Q: What does ML-r2SCAN+U shifted to the HSE06 gap give for h-YbMnO3?
A: The refractive index at 589 nm (across c) is 2.21.

Task: estimate the ML-r2SCAN+rVV10 with HSE06 band edges result for a film of Ag2SO4(011) [Fddd] on SrTiO3(110) [Pm-3m], coincidence cell 2.
Answer: conduction offset (film less substrate) -0.49 eV